ML estimates for real and hypothetical materials (not calculations):

[ML-r²SCAN] CuZn on AlN(10-10): interfacial energy = 2.08 J/m^2
[ML-r²SCAN] Sc2Sb on In2AsP(110): interfacial energy = -0.94 J/m^2
[ML-r²SCAN] LuB2 on GaAs(110): interfacial energy = 0.86 J/m^2
[ML-r²SCAN] MoN on AlSb(001): interfacial energy = -3.23 J/m^2
[ML-r²SCAN] VRh on AlN(000-1): interfacial energy = 1.88 J/m^2
[ML-r²SCAN] Pd3Pb on Si(001), with Au segregation: interfacial energy = -0.34 J/m^2
[ML-r²SCAN] VSi2 on diamond(110): interfacial energy = 4.06 J/m^2
[ML-r²SCAN] VZn3 on Si(001): interfacial energy = 0.99 J/m^2
[ML-r²SCAN] TiCr2 on CdSe(10-10): interfacial energy = 0.36 J/m^2
[ML-r²SCAN] ReB2 on Ge(111): interfacial energy = 2.53 J/m^2
[ML-r²SCAN] Er3Si5 on β-Ga2O3(001): interfacial energy = -2.85 J/m^2
[ML-r²SCAN] Mo on 4H-SiC(000-1): interfacial energy = 1.85 J/m^2
[ML-r²SCAN] LaZn5 on H-terminated diamond(001): interfacial energy = 1.16 J/m^2
[ML-r²SCAN] ReB2 on Si(001), with In segregation: interfacial energy = 2.39 J/m^2
[ML-r²SCAN] ZrNi on 3C-SiC(001): interfacial energy = 1.42 J/m^2
[ML-r²SCAN] TaNi2Ga on O-terminated diamond(110): interfacial energy = -1.69 J/m^2
[ML-r²SCAN] ZrTe3 on 4H-SiC(000-1): interfacial energy = 1.49 J/m^2
[ML-r²SCAN] YRh on Si(111), with Al segregation: interfacial energy = -0.38 J/m^2
[ML-r²SCAN] ZrB2 on Si(001): interfacial energy = 2.03 J/m^2
[ML-r²SCAN] TaV2 on α-Ga2O3(0001): interfacial energy = -2.43 J/m^2
[ML-r²SCAN] ErS on 4H-SiC(0001): interfacial energy = 1.55 J/m^2
[ML-r²SCAN] ZrIr2 on AlGaN2(0001): interfacial energy = 1.19 J/m^2
[ML-r²SCAN] Ni3B on β-Ga2O3(-201): interfacial energy = 1.77 J/m^2
[ML-r²SCAN] VP on β-Ga2O3(001): interfacial energy = 1.26 J/m^2
[ML-r²SCAN] Pd on CdSe(10-10): interfacial energy = 0.49 J/m^2
[ML-r²SCAN] TiIr on AlN(0001): interfacial energy = 1.94 J/m^2
[ML-r²SCAN] Mo3Os on N-terminated diamond(110): interfacial energy = 5.00 J/m^2
[ML-r²SCAN] TaRh3 on AlAs(001): interfacial energy = 0.67 J/m^2
[ML-r²SCAN] Hf5Si3 on InAlP2(110): interfacial energy = 0.43 J/m^2
[ML-r²SCAN] Fe3Si on AlGaSb2(001): interfacial energy = 2.01 J/m^2
[ML-r²SCAN] ErAu2 on Ge(110): interfacial energy = 0.61 J/m^2
[ML-r²SCAN] ScPt on Ge(110): interfacial energy = 0.44 J/m^2